Neural-network predictions for possibly hypothetical materials (not simulated directly):

| compound | symmetry | theory | result |
|---|---|---|---|
| Ti7Ga7Si14SnAs18 | P-4m2 | ML-r2SCAN meta-GGA | C_abs/V of a small sphere in water (400–700 nm) 8.42 μm²/μm³ |
| SrMg2In2 | I4/mmm | ML-r2SCAN meta-GGA | unscreened Drude plasma frequency ħω_p 5.15 eV |
| Sc2RhSn6 | Cmmm | ML-r2SCAN meta-GGA | unscreened Drude plasma frequency ħω_p 4.46 eV |
| LaGdY6Sc2O15 | Pnma | ML-r2SCAN meta-GGA | polaron mass for holes 6.2 m₀ |